Within ML-HSE, MgB2C2 (space group Ibam, No. 72) is found to have a predicted E_g^dir of 1.9 eV.
Within ML-r²SCAN, GaAuMg4 (space group P4/mmm, No. 123) is found to have an imaginary part of the dielectric constant at a wavelength of 633 nm of 8.
Fe4Au8Y (space group I4/mmm, No. 139) was studied in ML-r²SCAN, where its DFT+SOC formation energy equals -0.2 eV per atom.
Within ML-HSE, MoFeCoO4 (space group Imma, No. 74) is found to have an electronic polarizability of 11 Å³ per formula unit.
BaCo2S4O12 (space group P2_1, No. 4) was studied in ML-r²SCAN shifted to the HSE06 gap, where its predicted absorption onset relative to the band gap equals 0.08 eV.
Within ML-r²SCAN+U and HSE06, MnMgSi2O6 (space group R3, No. 146) is found to have a n of 1.7.
Mg2CoSn (space group P4/mmm) was studied in ML-r²SCAN, where its elastic tensor component C44 equals 33 GPa.
C7H12BrO5V (space group P-1) was studied in ML-r²SCAN with spin–orbit coupling, where its band gap E_g including spin-orbit coupling (r2SCAN) equals 2.5 eV.
TiSr8Ra14O24 (space group Immm, No. 71) was studied in ML-r²SCAN, where its electron Fröhlich parameter α_e equals 3.2.
Within ML-r²SCAN+rVV10, InSrRa2O (space group Cm, No. 8) is found to have a Ranganathan–Ostoja-Starzewski anisotropy index of 0.9.
BiAgCa2Se4 (space group Pmc2_1, No. 26) was studied in ML-r²SCAN shifted to the HSE06 gap with spin–orbit coupling, where its refractive-index anisotropy at 589 nm equals 0.4.
Within ML-r²SCAN, Ir2CrTi3 (space group P4/mmm, No. 123) is found to have a maximum Drude plasma frequency of 4.1 eV.
Within ML-r²SCAN with spin–orbit coupling, Na2Se2O3 (space group P21/c) is found to have a linear spin-splitting coefficient of the conduction band of 0.000 eV Å.
CoRbAsO4 (space group R-3, No. 148) was studied in ML-r²SCAN+U shifted to the HSE06 gap, where its direct absorption coefficient at 589 nm equals 0 per μm.
ZnPd5Ni2 (space group P-62m, No. 189) was studied in ML-r²SCAN, where its cohesive energy equals 4.0 eV per atom.
Within ML-r²SCAN+rVV10 and r²SCAN, Bi4Te3Se3 (space group Cm) is found to have a piezoelectric stress coefficient e_33 maximized over crystal orientation of 0.3 C/m2.